Properties predicted by machine learning for materials that may not exist (not simulated directly).

compound; symmetry; functional; estimated direct band gap with SOC [eV]
Rb3KTe2; P-4m2; ML-r2SCAN+rVV10; 2.13
Bi6W4Se3S2O25; Imm2; ML-hybrid DFT (HSE06); 3.62
Ca4TeO2S; #121; ML-r2SCAN+rVV10; 2.34
Ge2Sb2O7; #36; ML-DFT (r2SCAN); 3.36
IrGaS3; #11; ML-hybrid DFT (HSE06); 2.12
CaHAt2; C2/m; ML-r2SCAN+rVV10; 2.85
GaYCs2Br6; #14; ML-hybrid DFT (HSE06); 4.00
ZrY2O5; #7; ML-hybrid DFT (HSE06); 5.53